compound, functional, remark, result
Tc-doped hcp-Co at 900 K, ML-r2SCAN meta-GGA, -, Gibbs free energy of grain boundary segregation -0.22 eV
amorphous HfO2 covered by crystalline CuTc, ML-r2SCAN meta-GGA, a learned potential made the glass; this method failed a lab check, effective work function (EWF) 4.27 eV